At the ML model of a dielectric-dependent hybrid+SOC level, BaTi0.5Ge0.5O3/SrZr0.5Ti0.5O3 on SrHfO3(001) (remark: this method failed a lab check) shows a conduction band discontinuity ΔE_c (positive if higher in the second layer) of 0.3 eV.

At the ML model of a dielectric-dependent hybrid+SOC level, the KTa0.5Nb0.5O3/NaNb0.75Sb0.25O3 interface on SrTiO3(001) (remark: this method failed a lab check) shows a conduction band discontinuity ΔE_c (positive if higher in the second layer) of 0.2 eV.

At the ML model of a dielectric-dependent hybrid+SOC level, the β-Al0.25In0.5Ga1.25O3/β-Al0.75In0.5Ga0.75O3 interface on β-Al1.5In0.5O3(−201) (remark: this method failed a lab check) shows a conduction band discontinuity ΔE_c (positive if higher in the second layer) of 0.2 eV.

At the ML model of a dielectric-dependent hybrid+SOC level, the CaSnO3/BaTi0.75Ge0.25O3 interface on BiSc0.25Lu0.75O3(001) (remark: this method failed a lab check) shows a conduction band discontinuity ΔE_c (positive if higher in the second layer) of -0.4 eV.

At the ML model of a dielectric-dependent hybrid+SOC level, the β-(Al0.125Ga0.875)2O3/β-Al0.5In0.5GaO3 interface on β-Al0.25Ga1.75O3(−201) (remark: this method failed a lab check) shows a conduction band discontinuity ΔE_c (positive if higher in the second layer) of -0.1 eV.

According to an ML model of a dielectric-dependent hybrid+SOC, the PbZrO3/NaTaO3 interface on KTa0.75Nb0.25O3(001) (remark: this method failed a lab check) has a conduction band discontinuity ΔE_c (positive if higher in the second layer) of 0.0 eV.

At the ML model of a dielectric-dependent hybrid+SOC level, the β-Al0.25In0.25Ga1.5O3/β-(Al0.625Ga0.375)2O3 interface on β-AlIn0.25Ga0.75O3(001) (remark: this method failed a lab check) shows a conduction band discontinuity ΔE_c (positive if higher in the second layer) of 1.1 eV.

According to an ML model of a dielectric-dependent hybrid+SOC, Sr0.5Pb0.5HfO3/BaTiO3 on BiScO3(001) (remark: this method failed a lab check) has a conduction band discontinuity ΔE_c (positive if higher in the second layer) of -1.5 eV.